Estimated by a model fitted to DFT

{"formula": "4H-carborundum", "sg": "P6₃mc, no. 186", "case": "Ti_Si-Cuᵢ", "xc": "ML-predicted HSE06 hybrid DFT", "binding energy (positive if they attract) (Ti_Si(0) + Cu_i(-1) → Ti_Si–Cu_i(-1)) [eV]": 0.88}
{"formula": "β-Ga2O3", "sg": "C2/m", "case": "C on O's site next to interstitial C", "xc": "ML-HSE06 hybrid DFT", "binding energy (positive if they attract) (C_O(+4) + C_i(+2) → C_O–C_i(+6)) [eV]": -1.7}